Ba6Eu2Bi7As3 (Pmma, orthorhombic) by ML-r2SCAN+rVV10 -> Im ε_inter at ħω = 0.75 eV 15
Ba3Ga2Sn6Bi4 (P1) by ML-r2SCAN+rVV10 -> Im ε_inter at ħω = 0.75 eV 43
BaGa6B (R-3m) by ML-r²SCAN -> Im ε_inter at ħω = 0.75 eV 39
Ag9InAl2 (P4/mmm) by ML-r²SCAN -> Im ε_inter at ħω = 0.75 eV 21
Hf4PtGe (P4/mcc, tetragonal) by ML-r²SCAN -> Im ε_inter at ħω = 0.75 eV 49
LiCrN2 (P63/mmc, hexagonal) by ML-r²SCAN -> Im ε_inter at ħω = 0.75 eV 11
In3Pd2Zn (P4/mmm, tetragonal) by ML-r²SCAN -> Im ε_inter at ħω = 0.75 eV 59
SrW5Si3 (P-1) by ML-r²SCAN -> Im ε_inter at ħω = 0.75 eV 39
ordered Mg0.5Zn1.5Ga (C2/m, monoclinic) by ML-r²SCAN -> Im ε_inter at ħω = 0.75 eV 70
SrNiMo2Al4 (R-3m, rhombohedral) by ML-r²SCAN -> Im ε_inter at ħω = 0.75 eV 34
Sr2Ni4Mg3Ga (Amm2) by ML-r²SCAN -> Im ε_inter at ħω = 0.75 eV 49
Zr15ScAs9S4 (P63/mcm, hexagonal) by ML-r²SCAN -> Im ε_inter at ħω = 0.75 eV 52
Li5MoMn4 (P4/mmm, tetragonal) by ML-r²SCAN -> Im ε_inter at ħω = 0.75 eV 39
Ga5PdAu2 (Pbam, orthorhombic) by ML-r²SCAN -> Im ε_inter at ħω = 0.75 eV 79
Cu7Ag9B3Ir (P-1, triclinic) by ML-r²SCAN -> Im ε_inter at ħω = 0.75 eV 64
BaRhPtIn2 (P4/nmm) by ML-r²SCAN -> Im ε_inter at ħω = 0.75 eV 45
Mn3Si2Sn (R3m, rhombohedral) by ML-r²SCAN -> Im ε_inter at ħω = 0.75 eV 38
Mg3Co2 (R-3c, rhombohedral) by ML-r²SCAN -> Im ε_inter at ħω = 0.75 eV 37
LaPtGa2Al4 (P4/mmm, tetragonal) by ML-r²SCAN -> Im ε_inter at ħω = 0.75 eV 41
CaCu3Al2 (Cmcm, orthorhombic) by ML-r²SCAN -> Im ε_inter at ħω = 0.75 eV 52
ScMg5Ag6 (Immm, orthorhombic) by ML-r²SCAN -> Im ε_inter at ħω = 0.75 eV 65
La4BiNO2 (R3m, rhombohedral) by ML-r2SCAN+rVV10 -> Im ε_inter at ħω = 0.75 eV 21
HfCoGa4 (Cmcm, orthorhombic) by ML-r²SCAN -> Im ε_inter at ħω = 0.75 eV 45
CaNi13Ge3Rh3Au4 (R-3m, rhombohedral) by ML-r²SCAN -> Im ε_inter at ħω = 0.75 eV 65
Ag5TeO4 (C2/m, monoclinic) by ML-r²SCAN -> Im ε_inter at ħω = 0.75 eV 5
Hf5Te8 (C2/m, monoclinic) by ML-r2SCAN+rVV10 -> Im ε_inter at ħω = 0.75 eV 18
Y2RhB6 (Pbam, orthorhombic) by ML-r²SCAN -> Im ε_inter at ħω = 0.75 eV 23
Co7Ge4MoPd18 (P4mm) by ML-r²SCAN -> Im ε_inter at ħω = 0.75 eV 65
Ba8Ga3CuBi15As2 (P4/nmm, tetragonal) by ML-r2SCAN+rVV10 -> Im ε_inter at ħω = 0.75 eV 30
LaPtMnAl2 (P4/nmm) by ML-r²SCAN -> Im ε_inter at ħω = 0.75 eV 50
BaRh4B4 (P42/n) by ML-r²SCAN -> Im ε_inter at ħω = 0.75 eV 23
Ho5Ge3C (P63/mcm, hexagonal) by ML-r²SCAN -> Im ε_inter at ħω = 0.75 eV 26